Neural-network predictions for known or invented materials:

ML-r²SCAN+rVV10 with HSE06 band edges run on Ag3PO4(100) covered by CuAl(11-2) (remark: this method failed a lab check) finished: n-type SBH = 0.23 eV